Estimated by a model fitted to DFT

Crystal; Space group; Case; Functional; Result
diamond-cubic Ge; Fd-3m; interstitial O adjacent to interstitial Mn; ML-predicted HSE06; energy released by the reaction Mn_i(+1) + O_i(0) → Mn_i–O_i(+1) 0.68 eV
AlAs; -; Mo_int, q = +1, zinc-blende; ML-r2SCAN; migration barrier 1.55 eV